Neural-network predictions for possibly hypothetical materials:

crystal  symmetry  case  functional  ionization potential [eV]
As8Si6Sr  Imm2  (110) surface plane, from the bulk band edges  ML-r²SCAN  4.82
GeO6Y2Zn  R-3  (11-20) surface plane, from the bulk band edges  ML-r²SCAN  6.70
BaHfF6 (barium hafnium fluoride)  Cmme  (311) surface plane, from the bulk band edges  ML-HSE  10.47
Ag2Br4CrO2  C2/m  (20-1) surface plane, from the bulk band edges  ML-HSE  7.06
Mg2La2SiO7  P21  (001) surface, from the bulk band edges  ML-HSE  6.72
TlTaOBr4  C2  (20-1) surface, from the bulk band edges  ML-r²SCAN  6.80
C6H12N2O6P2Cd2  P21/c  (001) surface plane, from the bulk band edges  ML-r2SCAN+rVV10  6.79
SbAsTe3  R-3  (0001) surface, from the bulk band edges  ML-HSE  4.78